According to ML-r2SCAN+rVV10, SnCdV2Te2Se2 [#5] has an estimated lowest direct bandgap of 0.64 eV.

At the ML-r2SCAN level, Ni4Ag4Al5 [#87] shows an imaginary dielectric function ε_2 (interband only) at 1 eV of 26.2.

According to ML-r2SCAN with HSE06 band edges, the TaAl3/AlSb(001) contact (remark: this method failed a lab check) has a p-type Schottky barrier height of 0.65 eV.

According to ML-r2SCAN+rVV10, R3c LiTaO3(11-20) on I-42m Cu2CdSnS4(001) has a minimum interfacial distance of 2.06 Å.

According to ML-r2SCAN, SnPt3Zr2 [#25] has a daylight transmittance of a 10 nm film of 22.6 %.

According to ML-r2SCAN, InCu3Mg4 [#197] has an imaginary dielectric function ε_2 (interband only) at 3 eV of 7.06.

According to ML-r2SCAN, Ti10Y5Cu4N20 [#31] has a cell volume per atom of 11.4 Å³ per atom.

At the ML-r2SCAN+rVV10 shifted to the HSE06 gap level, LuCsSe4 [#125] shows an estimated E_onset − E_g of 1.218 eV.

According to ML-r2SCAN+rVV10, sodium bromide (NaBr) [#186] has a magnetization M of 0.000 μB per atom.

According to ML-r2SCAN, a (011) slab of BaN3Br [#11] (from the bulk band edges) has an E_vac − E_CBM of 2.14 eV.

At the ML-r2SCAN level, CaSmSn5Rh3 [P-4m2] shows a longitudinal speed of sound of 4.09 km/s.

At the ML-r2SCAN+rVV10 level, C3H13Cl2N3OCr [#2] shows a m*_DOS (electrons) of 10.8 m₀.

At the ML-r2SCAN+U and HSE06 level, FeCuFr2F7 [#15] shows a birefringence of 0.028.

At the ML-HSE06 level, FeCoLaO5 [#155] shows an estimated lowest direct bandgap of 1.80 eV.

According to ML-r2SCAN, RuCoGdP2 [#119] has an elastic constant C44 of 100.0 GPa.

At the ML-r2SCAN level, GaCoSr2 [#38] shows an electronic DOS at the Fermi energy of 0.542 per eV per atom.